| Crystal | Functional | n-type SBH [eV] |
|---|---|---|
| CaCO$_{3}$(10−14) (calcite type) with an Al(001) overlayer | ML-r²SCAN+rVV10 with HSE06 band edges | 2.90 |
| LaOCl(001) (matlockite type) with a Tl(0001) overlayer | ML-r²SCAN+rVV10 with HSE06 band edges | 1.19 |
| CdF$_{2}$(111) (fluorite type) with a CuPd(110) overlayer | ML-r²SCAN+rVV10 with HSE06 band edges | 0.77 |
| ScN(001) (rock salt type) with a CuPd(110) overlayer | ML-r²SCAN+rVV10 with HSE06 band edges | 0.07 |
| BaSO$_{4}$(100) (baryte type) with a Sn(100) overlayer | ML-r²SCAN+rVV10 with HSE06 band edges | 3.23 |
| WO$_{3}$(010) (monoclinic tungsten trioxide type) with a Nb(110) overlayer | ML-r²SCAN+rVV10 with HSE06 band edges | -0.14 |
| CuAlO$_{2}$(01−12) (delafossite type) with a Cu$_{3}$Au(111) overlayer | ML-r²SCAN+rVV10 with HSE06 band edges | 1.75 |
| BaF$_{2}$(111) (fluorite type) with a Ru(0001) overlayer | ML-r²SCAN+rVV10 with HSE06 band edges | 3.39 |
| AlPO$_{4}$(10−12) (berlinite type) with an Au(001) overlayer | ML-r²SCAN+rVV10 with HSE06 band edges | 3.31 |
| TeO$_{2}$(101) (paratellurite type) with a Ni(001) overlayer | ML-r²SCAN+rVV10 with HSE06 band edges | 1.82 |
| SrMoO$_{4}$(001) (scheelite type) with an Ir(001) overlayer | ML-r²SCAN+rVV10 with HSE06 band edges | 1.40 |
| MgTiO$_{3}$(10−14) (ilmenite type) with a Ga(010) overlayer | ML-r²SCAN+rVV10 with HSE06 band edges | 1.05 |
| SnO$_{2}$(110) (rutile type) with a Sb(0001) overlayer | ML-r²SCAN+rVV10 with HSE06 band edges | -0.49 |
| CaO(001) (rock salt type) with a CuZn(110) overlayer | ML-r²SCAN+rVV10 with HSE06 band edges | 2.93 |
| YPO$_{4}$(100) (zircon type) with a Cr(110) overlayer | ML-r²SCAN+rVV10 with HSE06 band edges | 3.31 |
| Pt3Sn(111) on Nb2O5(100) (B-type pentoxide structure) | ML-r²SCAN+rVV10 with HSE06 band edges | 0.56 |